Estimates, from a fitted model

# ML-estimated band gap energy [eV]; ML-estimated dielectric constant
Ca3ZnGa2Tc3O13: 1.8 15.0
AgSbP2S6: 2.0 18.7
MgGeAs2: 1.5 12.2
Cs2BCl5O20: 7.7 4.87
SnMgAs2: 1.1 12.1
Cr2SrSe2O11: 2.5 9.0
Pb0.6Sn0.4Se: 0.10 287
In0.88Ni0.12TaO4: 4.5 23.7
S0.06K3.94ZnP2: 1.6 8.3
Cu1.8676Au0.1624Zn1.04Ge0.66Si0.31Se4: 1.5 11.4
BaTe0.98Se0.02: 3.3 10.7
ZnCa2TeO6: 4.3 14.8
InSb2Te4Br: 0.79 88
PbI4 (Pa-3): 1.6 8.7
Rb3Bi1.25Sb0.75Br9: 2.3 13.8
BiV2BO8: 2.4 25.6
CoNaSeO: 1.3 10.4
HgLiB3S6: 2.8 8.5
Al0.3In0.7Sb: 0.72 15.0
ScCa2AsO6: 4.0 18.0
WMo2Eu2SrO11: 1.9 14.2
Ba2GeSe0.7Te3.3: 1.1 12.8
KCrP2O7: 3.2 6.7
Sn0.45Si0.55HgCu2S4: 1.4 13.1